| Formula | Symmetry | Case | Method | Remark | Result |
|---|---|---|---|---|---|
| glassy Ta2O5–TiO2–ZnO (47.1 mol% Ta2O5, 26.5 mol% TiO2, 26.5 mol% ZnO) | - | - | ML-r²SCAN+rVV10 | a learned potential made the glass | Young's modulus 97 GPa |
| YMgIr4 | F-43m | - | ML-r²SCAN | - | bulk modulus K 215 GPa |
| Zr3Ti/a-SiO2 stack | - | - | ML-r²SCAN | a learned potential made the glass | unrelaxed W_sep 3.27 J m-2 |
| glassy Si0.87Nb0.13O0.36N1.14 | - | - | ML-r²SCAN+rVV10 | a learned potential made the glass | formation energy E_f -1.47 eV atom⁻¹ |
| SrSnO3/LaAl0.75Y0.25O3 interface (substrate: LaGa0.25Sc0.75O3(001)) | - | - | an ML model of a dielectric-dependent hybrid + SOC | this method failed a lab check | VBM of SrSnO3 relative to LaAl0.75Y0.25O3 -0.71 eV |
| GaAlF6 | R-3 | Mg on Al's site | ML-DD-RSH-CAM | further charges may be stable | (0/+1) donor level above the valence band 2.69 eV |
| potassium titanium nitride (K2Ti5N7) | R-3m | (10-14) face | an ML model of the study of adsorption in HSE06 (starting from r²SCAN+rVV10's structures) | - | HSE06 adsorption energy of CO -1.32 eV |
| LiMgMoN3 | Cc | - | ML-r²SCAN | - | shear modulus of elasticity 44.7 GPa |
| gadolinium diiodide | P-3m1 | (12-32) face | ML-r²SCAN+rVV10 | - | work function Φ 3.46 eV |
| ZnGa2Te4 | I-4 | (100) surface | ML-r²SCAN | - | IP 5.41 eV |
| CuCrO4 | Cmcm | Sc on Cu's site, in the growth that favours it most | ML-r²SCAN with HSE06 band edges | further charges may be stable | energy of defect formation with the Fermi level at the gap centre 0.95 eV |
| Sn5Te4Se | R-3m | - | ML-vdW-DF-cx | - | heat of formation -0.30 eV atom⁻¹ |
| Sr2TiTe4 | Pnma | - | ML-r²SCAN | - | static dielectric constant κ 10.3 |
| Sc2Si9B36C | Cm | - | ML-HSE | - | predicted band gap Eg 1.41 eV |
| cadmium gallium lead antimonide (CdGa24PbSb26) | R3 | - | ML-r²SCANh | - | predicted band gap Eg 0.67 eV |
| orthorhombic yttrium cobaltite | - | - | ML-r²SCAN | - | optical dielectric constant calculated with r2SCAN 7.30 |